Machine-learning estimates, not calculations

Within estimated HSE06 hybrid DFT, carbon replacing boron adjacent to chlorine replacing nitrogen in h-BN (P6_3/mmc, hexagonal) is found to have a binding energy (positive if they attract) (between neutral defects) of 1.85 eV.